Machine-learning estimates, not calculations

anatase (TiO2), Ti at an interstitial site and the Zr_Ti substitutional defect on neighbouring sites
functional: surrogate HSE06
remark: shallow levels aren't counted
energy of the +4/+3 transition above the valence band top: 3.06 eV

alpha-quartz GeO2, La at a site normally held by Ge immediately neighbouring an empty O lattice site
functional: surrogate HSE06
reaction energy gain for La_Ge(-1) + v_O(0) → La_Ge–v_O(-1): 0.6 eV